Estimates for ideal, clean interfaces

P63/mcm Ti5Si3(10-10) on P3121 BeF2(10-11); ML-estimated r²SCAN+rVV10 (remark: this method failed a lab check: work of separation); work per unit area to separate the interface into two free surfaces 1.32 J/m^2
cubic MgS (100)/tetragonal BiOF (001); ML-estimated r²SCAN+rVV10; work per unit area to separate the interface into two free surfaces 1.26 J/m^2
hexagonal TaSi2 (10-10)/orthorhombic Sb2Se3 (100); ML-estimated r²SCAN+rVV10 (remark: this method failed a lab check: work of separation); work per unit area to separate the interface into two free surfaces 1.62 J/m^2
fcc Ag (111)/cubic TmMg (110); ML-estimated r²SCAN+rVV10; work per unit area to separate the interface into two free surfaces 2.35 J/m^2
tetragonal Pd4S (100)/rhombohedral CuRhO2 (10-14); ML-estimated r²SCAN+rVV10 (remark: this method failed a lab check: work of separation); work per unit area to separate the interface into two free surfaces 2.07 J/m^2
Fm-3m Rb2Te(111) on P-3m1 Ba5Ta4O15(0001); ML-estimated r²SCAN+rVV10; work per unit area to separate the interface into two free surfaces 0.8 J/m^2
orthorhombic CaAg (010)/D03 LaMg3 (111); ML-estimated r²SCAN+rVV10; work per unit area to separate the interface into two free surfaces 1.38 J/m^2
L12 ScRh3 (100)/fcc Pt (111); ML-estimated r²SCAN+rVV10; work per unit area to separate the interface into two free surfaces 4.68 J/m^2